ML-HSE06+SOC gives the In0.1875Al0.8125Sb–In0.0625Al0.625Ga0.3125Sb heterointerface (substrate: Ge(110)) (remark: this method failed a lab check) an electron barrier from the first layer into the second of 0.15 eV.
ML-DD-RSH-CAM gives a Nb-for-Hf substitution (Nb_Hf) in Hf3SnO8 (P2) (remark: further charges may be stable) a transition level above valence band (+1/0) of 4.71 eV.
ML-HSE06 predicts that Na6LiSc14Sb7S14 (R3) has a predicted band gap of 0.68 eV.
ML-r²SCAN gives Rb2Zn3Sn2 (100) (I2_13) an ionization energy of 2.64 eV.
ML-r²SCAN gives TiO(SO3) (R-3m) a bulk modulus of 55 GPa.
ML-r2SCAN+D3 gives glassy GeSiSbSeS (atomic ratio Ge:Si:Sb:Se:S = 11:12:36:5:36) (remark: a learned potential made the glass) a formation energy of -0.23 eV/atom.
ML-r²SCAN gives the (110) surface of ZnCa3O4 (Pm-3m) a surface energy of 0.93 J/m².
ML-r²SCAN predicts that glassy Hf20.3Nb5.4Y4.7La3.4O66.2 (remark: a learned potential made the glass) has a static dielectric constant of 20.7.
an ML model of the study of a defect (r2SCAN+rVV10, against HSE06's band edges) predicts that a vacancy on the S sublattice (V_S) in hafnium oxysulfide (HfOS) (I4/mmm) (remark: further charges may be stable) has a defect's formation energy in mid-gap, under the growth that favours it of 0.67 eV.
ML-r2SCAN+rVV10 gives RbNaIrBr6 (P312) a hole mass of 7.6 m_e.
ML-r2SCAN with HSE06's shift predicts that glassy Ti20.2Al6.4Nb4.4Hf2.7O66.3 (remark: a learned potential made the glass; this method failed a lab check) has a predicted Tauc gap of 4.11 eV.
ML-r²SCAN predicts that Ni2B on Si(001) has an interface energy of 0.47 J/m².
ML-r2SCAN+U gives MgRuTaO6 (P2_1/c) a hole mass of 4.9 m_e.
ML-r²SCAN gives Al2O3 with a Ti3Au overlayer (remark: a learned potential made the glass) a unrelaxed work of separation of 2.87 J/m².
ML-r²SCAN predicts that LuMgW2I8 (P2/c) has an electronic permittivity of 4.77.
ML-r2SCAN+rVV10 predicts that ZnSn2O3 (Cmcm) has a mean lattice thermal conductivity with one isotope of each element at 300 K by the Boltzmann equation in r2SCAN of 3.8 W/(m K).
ML-r2SCAN+rVV10 predicts that Sr3V2Co3Si7 (I-43m) has a formation energy of -0.42 eV per atom.
ML-r²SCAN gives Ba2Ag2Sn5B6O21 (P2_1) a static dielectric constant of 11.8.
ML-r²SCAN predicts that the (10-2) surface of Mg2NbO2(SeO3)2Cl (P21) (from the bulk band edges) has an ionization energy of 7.82 eV.
ML-r²SCAN gives the (101) surface of Cu6Sn3ZnFe2S12 (I-4) a surface energy of 0.53 J/m².
ML-r²SCAN predicts that MoO2(TeO3) (Cc) (remark: without LO-TO splitting) has a highest zone-center phonon of 956 cm⁻¹.
ML-HSE06 predicts that SrGa2As2O7 (0001) (R32) (from the bulk band edges) has an ionization energy of 5.46 eV.
ML-HSE06 predicts that Ag8Hg4MgGe3O16 (P1) has a predicted band gap of 1.02 eV.
ML-r²SCAN gives Sc3Ni3N2 (P-3m1) a formation energy of -1.08 eV per atom.